Approximate values from a learned model for real and hypothetical materials (not calculations):

| formula | space group | theory | estimated bandgap energy [eV] |
|---|---|---|---|
| CaMgSnO4 | #74 | ML-GW (G₀W₀@r2SCAN) | 5.03 |
| KMgH3 | #221 | ML-DD-r2SCANH | 5.18 |
| CrGeTaN4 | #91 | ML-hybrid DFT (HSE06) | 1.47 |
| Sn2CuGaS5 | #4 | ML-hybrid DFT (HSE06) | 1.33 |